Estimated by a model fitted to DFT

beryllium oxide (10-10) [P6_3mc] on top of calcium selenide (100) [Fm-3m] / ML-r²SCAN+rVV10 / work of separation (WoS) 1.07 J/m2
P6/mmm YbSi2(10-11) on F-43m GaAs(110) / ML-r²SCAN+rVV10 (remark: this method failed a lab check: work of separation) / work of separation (WoS) 1.24 J/m2
scandium digermanide (021) [Cmcm] on top of LaRu2(110) [Fd-3m] / ML-r²SCAN+rVV10 / work of separation (WoS) 3.45 J/m2
P42/mnm Bi2MgO6(100) on P4/nmm BaHI(001) / ML-r²SCAN+rVV10 / work of separation (WoS) 0.61 J/m2
rubidium azide (001) [I4/mcm] on top of cadmium germanium arsenide (101) [I-42d] / ML-r²SCAN+rVV10 / work of separation (WoS) 0.54 J/m2
holmium monotelluride (100) [Fm-3m] on top of nickel monosilicide (111) [Pnma] / ML-r²SCAN+rVV10 / work of separation (WoS) 2.01 J/m2
P21/m NbSe3(001) on Cmcm Ca3VN3(100) / ML-r²SCAN+rVV10 (remark: this method failed a lab check: work of separation) / work of separation (WoS) 1.13 J/m2
dicobalt boride (211) [I4/mcm] on top of VNi3(001) [I4/mmm] / ML-r²SCAN+rVV10 / work of separation (WoS) 5.5 J/m2
tantalum trisulfide (10-1) [P2_1/m] on top of CaZnF4(112) [I4_1/a] / ML-r²SCAN+rVV10 (remark: this method failed a lab check: work of separation) / work of separation (WoS) 0.33 J/m2
palladium sulfide (001) [P4_2/m] on top of calcium hydride iodide (001) [P4/nmm] / ML-r²SCAN+rVV10 / work of separation (WoS) 0.33 J/m2
Bi2TeO5(100) [Aem2] on top of potassium tantalate (100) [Pm-3m] / ML-r²SCAN+rVV10 / work of separation (WoS) 0.39 J/m2
indium(101) [I4/mmm] on top of Pm(0001) [P6_3/mmc] / ML-r²SCAN+rVV10 / work of separation (WoS) 2.11 J/m2
scandium monoselenide (100) [Fm-3m] on top of copper diselenide (001) [Pnnm] / ML-r²SCAN+rVV10 / work of separation (WoS) 2.21 J/m2
cobalt distannide (100) [I4/mcm] on top of LaZn(111) [Pm-3m] / ML-r²SCAN+rVV10 / work of separation (WoS) 2.42 J/m2
TiAlN2(001) [P4/mmm] [rock salt (100)] on top of dizirconium silicide (001) [I4/mcm] / ML-r²SCAN+rVV10 / work of separation (WoS) 3.35 J/m2
strontium hydride bromide (001) [P4/nmm] on top of Hf2N2S(0001) [P-3m1] / ML-r²SCAN+rVV10 / work of separation (WoS) 0.31 J/m2
ruthenium aluminide (110) [Pm-3m] on top of LiGa(100) [Fd-3m] / ML-r²SCAN+rVV10 / work of separation (WoS) 2.64 J/m2
iron palladium (001) [P4/mmm] on top of lithium fluoride (100) [Fm-3m] / ML-r²SCAN+rVV10 (remark: this method failed a lab check: work of separation) / work of separation (WoS) 1.28 J/m2
P42/mmc PtS(101) on R-3m SrZrN2(10-14) / ML-r²SCAN+rVV10 / work of separation (WoS) 1.4 J/m2
yttrium sesquicarbide (100) [I-43d] on top of BaMoO3(100) [Pm-3m] / ML-r²SCAN+rVV10 / work of separation (WoS) 2.59 J/m2
molybdenum dioxide (010) [P2_1/c] on top of SrPd5(0001) [P6/mmm] / ML-r²SCAN+rVV10 / work of separation (WoS) 1.86 J/m2
Ta5B6(010) [Cmmm] on top of MgSe2(110) [Pa-3] / ML-r²SCAN+rVV10 (remark: this method failed a lab check: work of separation) / work of separation (WoS) 1.63 J/m2
gold(111) deposited on zirconium carbide (110) (rock salt structure) / ML-r²SCAN+rVV10 (remark: this method has passed no lab check, and failed one on pairs that react) / interfacial cleavage energy 2.97 J/m2
cobalt aluminide (110) deposited on dinickel silicide (101) (Co2Si structure) / ML-r²SCAN+rVV10 (remark: this method has passed no lab check, and failed one on pairs that react) / interfacial cleavage energy 3.68 J/m2
carbon(110) [Fd-3m] on top of lithium iodide (110) [Fm-3m] / ML-r²SCAN+rVV10 / work of separation (WoS) 0.48 J/m2
tantalum disilicide (10-10) [P6_422] on top of cobalt disilicide (110) [Fm-3m] / ML-r²SCAN+rVV10 / work of separation (WoS) 3.5 J/m2
YIr2(111) [Fd-3m] on top of CoGa(111) [Pm-3m] / ML-r²SCAN+rVV10 / work of separation (WoS) 3.58 J/m2
CuAu(101) [P4/mmm] on top of CuMnAs(100) [P4/nmm] / ML-r²SCAN+rVV10 / work of separation (WoS) 2.28 J/m2
gold(110) [Fm-3m] on top of nickel subsulfide (21-31) [R32] / ML-r²SCAN+rVV10 / work of separation (WoS) 1.34 J/m2
I-42d AgInTe2(001) on P42/mnm SnO2(110) / ML-r²SCAN+rVV10 / work of separation (WoS) 1.13 J/m2
aluminum(100) [Fm-3m] on top of yttrium oxyfluoride (0001) [R-3m] / ML-r²SCAN+rVV10 (remark: this method failed a lab check: work of separation) / work of separation (WoS) 0.34 J/m2
scandium trialuminide (100) [Pm-3m] on top of praseodymium(III) oxide (100) [Ia-3] / ML-r²SCAN+rVV10 (remark: this method failed a lab check: work of separation) / work of separation (WoS) 1.37 J/m2